These notes report only estimates from a machine-learned model of what the named methods would give, not calculations or measurements. Some random noise has been added.

We consider Li on the Ga sublattice adjacent to a vacancy on the Ga sublattice in In0.5Ga0.5As, with In and Ga in alternate (001) planes (the real alloy is mostly random), for which the surrogate HSE06 defect-pair binding energy (all species neutral, positive for attraction) is 1.6 eV.
Surrogate HSE06 predicts the binding energy (cost of moving the two defects far apart, all species neutral) for the Na interstitial in the first coordination shell of an extra Ti atom between lattice sites in SrTiO3 (I4/mcm) to be 0.4 eV.
The pair binding energy (neutral charge states, negative if unbound) that surrogate HSE06 assigns to BeO with Li at a site normally held by Be sitting right next to a single S interstitial is 3.25 eV.
Next is Te at a site normally held by O paired with the Bi_O substitutional defect at nearest-neighbour distance in zircon, ZrSiO4, where surrogate HSE06 puts the complex binding energy (sum of the two neutral formation energies minus that of the neutral pair) at 1.91 eV.
Note that the surrogate HSE06 pair stabilization energy (energy saved by combining two neutral defects into a neutral complex) for SnO2 (P42/mnm) with P substituting for O sitting right next to a single Cl interstitial is 2.8 eV.
Here the pairwise binding energy for Sc on the Y sublattice and the N_i defect in adjacent positions in the bixbyite Y2O3 lattice (remark: all defects neutral) is given by surrogate HSE06 as about 1.0 eV.
Surrogate HSE06 | C substituting for As and the Br-on-As substitution side by side in zinc-blende GaAs | binding energy (neutral pair relative to its separate neutral parts, positive if bound) | 1.51 eV
The table lists the surrogate HSE06 association energy (energy released on pairing, with all species neutral) for substitutional Sr on the Cu site next to the Ag_i defect in cuprite Cu2O as 0.9 eV.
The short answer is that the surrogate HSE06 complex binding energy (sum of the two neutral formation energies minus that of the neutral pair) for substitutional Y on the Ti site and the Ni interstitial side by side in anatase TiO2 is 3.6 eV.
Estimated binding energy (energy released when two neutral defects form a neutral pair) for the nearest-neighbour pair of the Ga monovacancy and Pt substituting for Ga in Ga2O3 (C2/m) (surrogate HSE06): 1.5 eV.
As for fluorite CaF2 containing Sb substituting for F and one Mn atom in an interstitial position as nearest neighbours, the pair stabilization energy (energy saved by combining two neutral defects into a neutral complex) with surrogate HSE06 comes out at about 4.36 eV.
With surrogate HSE06, the defect binding energy (pair and separate parts all uncharged, positive means bound) for interstitial Ag as a nearest neighbour of the S_N substitutional defect in β-Si3N4 is about 0.55 eV.
The short answer is that the surrogate HSE06 binding energy (drop in energy from two distant neutral defects to one neutral pair) for Cl at an interstitial site directly beside Re on a host lattice site in diamond is 3.2 eV.
Our surrogate HSE06 estimate of the binding energy (neutral pair relative to its separate neutral parts, positive if bound) for La2O3 (P-3m1) containing one S atom in an interstitial position and a single Se atom replacing O as nearest neighbours is about 0.7 eV.
For the binding energy for the first-neighbour pair formed by Ti at an interstitial site and interstitial B in zinc-blende ZnS (remark: all defects neutral), the surrogate HSE06 value is 2.94 eV.
The surrogate HSE06 number for the binding energy (drop in energy from two distant neutral defects to one neutral pair) of an extra Fe atom between lattice sites directly beside a single Cl interstitial in BeO is 4.4 eV.
